Within ML-r2SCAN+rVV10, Sc3Bi2Se (P-3m1, No. 164) is found to have a bulk modulus (K) of 71 GPa.

Within ML-r2SCAN meta-GGA, Sc3AlGa2Si3Pd9 (R3m, No. 160) is found to have a bulk modulus (K) of 148 GPa.

AgMg2AlS4 (I-42m) was studied in ML-r2SCAN+rVV10, where its bulk modulus (K) equals 65 GPa.

Within ML-r2SCAN meta-GGA, TiGa5Al4 (P4/mmm, No. 123) is found to have a bulk modulus (K) of 86 GPa.

Zr2RuGa3Si4 (P-4m2, No. 115) was studied in ML-r2SCAN meta-GGA, where its bulk modulus (K) equals 134 GPa.

Pd2Co3Al (P63/mmc, No. 194) was studied in ML-r2SCAN meta-GGA, where its bulk modulus (K) equals 178 GPa.

Within ML-r2SCAN meta-GGA, La2MnGe3B2Pd (P3m1, No. 156) is found to have a bulk modulus (K) of 100 GPa.

PdMn2Ti3(PO4)6 (Cm, No. 8) was studied in ML-r2SCAN+U, where its bulk modulus (K) equals 127 GPa.

Within ML-r2SCAN meta-GGA, Y4Al (I4/m, No. 87) is found to have a bulk modulus (K) of 46 GPa.

Within ML-r2SCAN meta-GGA, ordered TiGe0.5Si0.5 (P21/m, No. 11) is found to have a bulk modulus (K) of 141 GPa.

Within ML-r2SCAN meta-GGA, MgZr4Cu5 (P4/mmm, No. 123) is found to have a bulk modulus (K) of 109 GPa.

Y4Zn3Ni (P4/mmm) was studied in ML-r2SCAN meta-GGA, where its bulk modulus (K) equals 70 GPa.

Ag2PdN4 (Cmce) was studied in ML-r2SCAN meta-GGA, where its bulk modulus (K) equals 58 GPa.

YSn (Cmcm, No. 63) was studied in ML-r2SCAN meta-GGA, where its bulk modulus (K) equals 69 GPa.

Within ML-r2SCAN meta-GGA, ScTa2VMo2C6 (R-3m, No. 166) is found to have a bulk modulus (K) of 294 GPa.

Ti3Mn4P4 (Immm, No. 71) was studied in ML-r2SCAN meta-GGA, where its bulk modulus (K) equals 136 GPa.

Ti4InN2 (Cmcm, No. 63) was studied in ML-r2SCAN meta-GGA, where its bulk modulus (K) equals 176 GPa.

Nb3ZrNi8 (R3m, No. 160) was studied in ML-r2SCAN meta-GGA, where its bulk modulus (K) equals 210 GPa.

AlAu2Pt (P4/mmm, No. 123) was studied in ML-r2SCAN meta-GGA, where its bulk modulus (K) equals 178 GPa.

Within ML-r2SCAN meta-GGA, Hf2TiC3 (P-3m1, No. 164) is found to have a bulk modulus (K) of 251 GPa.

Within ML-r2SCAN+U, Cs3MoPb3W2F18 (Imma, No. 74) is found to have a bulk modulus (K) of 36 GPa.

Within ML-r2SCAN meta-GGA, Ca2NiWN4 (Pmn21, No. 31) is found to have a bulk modulus (K) of 84 GPa.

Within ML-r2SCAN meta-GGA, Zr19NbFe3Si2Ni4 (Cm, No. 8) is found to have a bulk modulus (K) of 111 GPa.

Fe3(OH)9·H2O (R3, No. 146) was studied in ML-r2SCAN+U, where its bulk modulus (K) equals 57 GPa.